Q: What does ML-r2SCAN+rVV10 with HSE06 band edges give for the cubic MgCu$_{2}$(110)/orthorhombic Sr$_{3}$GeO(010) contact (remark: this method failed a lab check)?
A: The φ$_{Bn}$ is 0.79 eV.

Q: What does ML-r2SCAN+rVV10 with HSE06 band edges give for the tetragonal In(110)/cubic Gd$_{3}$Ga$_{5}$O$_{12}$(110) contact (remark: this method failed a lab check; 4f levels left out)?
A: The φ$_{Bn}$ is 1.49 eV.

Task: estimate the ML-r2SCAN+rVV10 with HSE06 band edges result for P63/mmc WB2(0001) on Fm-3m CaS(100) (remark: this method failed a lab check).
Answer: φ$_{Bn}$ 0.30 eV

Q: What does ML-r2SCAN+rVV10 with HSE06 band edges give for the cubic Ra(100)/cubic CdSe(100) contact (remark: this method failed a lab check)?
A: The φ$_{Bn}$ is -0.27 eV.

Q: What does ML-r2SCAN+rVV10 with HSE06 band edges give for the hexagonal Hf$_{5}$Al$_{3}$N(10-11)/cubic GaP(110) contact (remark: this method failed a lab check)?
A: The φ$_{Bn}$ is 1.15 eV.

Task: estimate the ML-r2SCAN+rVV10 with HSE06 band edges result for the monoclinic ZrTe$_{3}$(001)/GaSe(0001) (P-6m2) contact, lattice match 2 (remark: this method failed a lab check).
Answer: φ$_{Bn}$ 1.36 eV

Task: estimate the ML-r2SCAN+rVV10 with HSE06 band edges result for the cubic V$_{3}$Sb(111)/tetragonal SrWO$_{4}$(101) contact (remark: this method failed a lab check).
Answer: φ$_{Bn}$ 0.89 eV

Task: estimate the ML-r2SCAN+rVV10 with HSE06 band edges result for the rhombohedral PtTe(0001)/rhombohedral B$_{6}$As(10-11) contact (remark: this method failed a lab check).
Answer: φ$_{Bn}$ 1.47 eV

Task: estimate the ML-r2SCAN+rVV10 with HSE06 band edges result for the trigonal Co$_{2}$AlSi$_{2}$(11-20)/triclinic HfZrO$_{4}$(001) [baddeleyite (001)] contact (remark: this method failed a lab check).
Answer: φ$_{Bn}$ 1.39 eV

Q: What does ML-r2SCAN+rVV10 with HSE06 band edges give for the tetragonal Mo$_{2}$N(001)/tetragonal Pb$_{2}$ZrTiO$_{6}$(110) [perovskite (100)] contact (remark: this method failed a lab check)?
A: The φ$_{Bn}$ is 0.61 eV.

Task: estimate the ML-r2SCAN+rVV10 with HSE06 band edges result for the tetragonal Ni$_{3}$P(110)/cubic LaN(100) contact (remark: this method failed a lab check).
Answer: φ$_{Bn}$ -0.33 eV

Task: estimate the ML-r2SCAN+rVV10 with HSE06 band edges result for P4/mmm MnPt(101) on F-43m AlAs(110) (remark: this method failed a lab check).
Answer: φ$_{Bn}$ 0.72 eV

Q: What does ML-r2SCAN+rVV10 with HSE06 band edges give for the cubic Rh(110)/monoclinic LiTa$_{3}$O$_{8}$(110) contact (remark: this method failed a lab check)?
A: The φ$_{Bn}$ is 1.09 eV.

Q: What does ML-r2SCAN+rVV10 with HSE06 band edges give for Fd-3m PrPt2(110) on Ia-3 In2O3(100) (remark: this method failed a lab check; 4f levels left out)?
A: The φ$_{Bn}$ is -0.49 eV.

Q: What does ML-r2SCAN+rVV10 with HSE06 band edges give for the hexagonal Cd(10-10)/cubic ZnS(110) contact (remark: this method failed a lab check)?
A: The φ$_{Bn}$ is 1.49 eV.

Task: estimate the ML-r2SCAN+rVV10 with HSE06 band edges result for the orthorhombic CrB(010)/hexagonal BeO(10-10) contact (remark: this method failed a lab check).
Answer: φ$_{Bn}$ 4.85 eV

Q: What does ML-r2SCAN+rVV10 with HSE06 band edges give for the orthorhombic FeAl$_{6}$(100)/cubic CdS(110) contact (remark: this method failed a lab check)?
A: The φ$_{Bn}$ is 0.03 eV.

Task: estimate the ML-r2SCAN+rVV10 with HSE06 band edges result for the hexagonal Ta$_{2}$AlC(0001)/hexagonal AlN(0001)A contact, lattice match 3 (remark: this method failed a lab check).
Answer: φ$_{Bn}$ 2.58 eV

Task: estimate the ML-r2SCAN+rVV10 with HSE06 band edges result for the hexagonal V$_{2}$AlC(0001)/rhombohedral GeTe(11-20) contact (remark: this method failed a lab check).
Answer: φ$_{Bn}$ 0.35 eV

Q: What does ML-r2SCAN+rVV10 with HSE06 band edges give for the tetragonal NbTe$_{4}$(100)/monoclinic Y$_{2}$SiO$_{5}$(11-1) contact, lattice match 2 (remark: this method failed a lab check)?
A: The φ$_{Bn}$ is 4.01 eV.

Q: What does ML-r2SCAN+rVV10 with HSE06 band edges give for the cubic LuIr$_{2}$(110)/cubic ZnSe(110) contact (remark: this method failed a lab check)?
A: The φ$_{Bn}$ is 0.80 eV.

Q: What does ML-r2SCAN+rVV10 with HSE06 band edges give for the rhombohedral PtCoO$_{2}$(0001)/hexagonal BN(0001) contact (remark: this method failed a lab check)?
A: The φ$_{Bn}$ is 2.59 eV.

Q: What does ML-r2SCAN+rVV10 with HSE06 band edges give for Pnma IrGe(001) on P21/m Bi2In4S9(001) (remark: this method failed a lab check)?
A: The φ$_{Bn}$ is 0.68 eV.

Task: estimate the ML-r2SCAN+rVV10 with HSE06 band edges result for the hexagonal Ta$_{4}$AlC$_{3}$(0001)/monoclinic SrSiO$_{3}$(11-1) contact, lattice match 3 (remark: this method failed a lab check).
Answer: φ$_{Bn}$ 1.67 eV